# Predictions of a model fitted to DFT for real and hypothetical materials (not first-principles results)

Calculations on amorphous 52Ta2O5·48La2O3 with ML-r²SCAN (remark: a learned potential made the glass) yield a static dielectric constant of 21. Calculations on a-B63P2C35 (density 2.369 g/cm³) with ML-r²SCAN (remark: a learned potential made the glass) yield a static dielectric constant of 15. With ML-r²SCAN, we obtain for a-W0.89Sr0.11O1.112N1.112 (remark: a learned potential made the glass) a static dielectric constant of 18. Calculations on a-Si25P75 with ML-r²SCAN (remark: a learned potential made the glass) yield a static dielectric constant of 9. With ML-r²SCAN, we obtain for amorphous Ga51Zn24In17Sn8 oxide (remark: a learned potential made the glass) a static dielectric constant of 13. With ML-r²SCAN, we obtain for amorphous 56.1ZrO2·38.1HfO2·5.8Ta2O5 (remark: a learned potential made the glass) a static dielectric constant of 22. With ML-r²SCAN, we obtain for a-Ag40Ca12Ge8Se40 (remark: a learned potential made the glass) a static dielectric constant of 18. With ML-r²SCAN, we obtain for amorphous 39.3Al2O3·38.6HfO2·18.6MgO·3.6Nb2O5 (remark: a learned potential made the glass) a static dielectric constant of 13. Calculations on a-TaON with ML-r²SCAN (remark: a learned potential made the glass) yield a static dielectric constant of 24. Calculations on amorphous 85ZrO2·15ZnO with ML-r²SCAN (remark: a learned potential made the glass) yield a static dielectric constant of 23. Calculations on amorphous Al41Si33La26 oxide with ML-r²SCAN (remark: a learned potential made the glass) yield a static dielectric constant of 11. Calculations on a-Sb42Se31S27 with ML-r²SCAN (remark: a learned potential made the glass) yield a static dielectric constant of 26.